Values estimated by a neural network for possibly hypothetical materials.

With ML-DFT-HSE06, we obtain for monoclinic Pa2W2O11 in C2/m an estimated band gap of 3.85 eV.
Calculations on glassy Zn10Ge40Te50 (at.%) with ML-r2SCAN+rVV10 (remark: a learned potential made the glass) yield a Young's modulus of elasticity of 30.7 GPa.
With ML-DFT-r2SCAN, we obtain for Sr3CoN3 in P63/m an estimated band gap of 0.27 eV.
Calculations on orthorhombic Zr2MoNi in Cccm with ML-DFT-r2SCAN yield a bulk modulus B of 148 GPa.